orthorhombic ordered Sc₀.₂Ga₀.₈N (Pmn2₁) / ML-DFT (r2SCAN) / hole effective mass mp* 1.85 m_0
Pm-3m Ni3Ge(100) on Pm-3m Ca3PN(100) / ML-r2SCAN+rVV10 with HSE06 band edges (remark: this method failed a lab check) / electron barrier height 1.29 eV
monoclinic In₄CuAg₂AuSe₈ (C2), In-on-Cu antisite (In_Cu) / ML-hybrid DFT (HSE06) (remark: further charges may be stable) / (+/0) level relative to the valence band maximum 0.66 eV
monoclinic Zr₂CoGa₂(001) surface (C2/m) / ML-RPBE / ΔE_OH* (RPBE) -1.43 eV
monoclinic Lu₂Cr₂C₃ (C2/m) / ML-DFT (r2SCAN) / bulk modulus B 161 GPa
rhombohedral La₄Ti₃O₁₂ (R3̄), paired La-on-Ti and Ti-on-La antisites, charge: 0 / ML-DFT (r2SCAN) / swap energy ΔE_swap for two nearby atoms 3.37 eV
S in Al at 750 K / ML-DFT (r2SCAN) / free energy of grain boundary segregation -1.03 eV
NbSe₂/1L WSe₂ contact / ML-r2SCAN+rVV10 / unrelaxed separation energy per unit area 0.32 J m⁻²
La4Sn2O7S3 (R-3) / ML-hybrid DFT (HSE06) / estimated E_gap 3.17 eV
crystalline W₃MoC₄ electrode on HfO₂, with 7 interfacial O atoms per nm² / ML-DFT (r2SCAN) (remark: a learned potential made the glass; this method failed a lab check) / WF_eff 4.51 eV
Co4Si (I4/m) / ML-DFT (r2SCAN) / free-carrier plasma frequency 6.17 eV
amorphous Te₀.₆₁In₀.₃₃Ge₀.₀₆ / ML-DFT (r2SCAN) (remark: a learned potential made the glass) / static dielectric constant ε0 22.5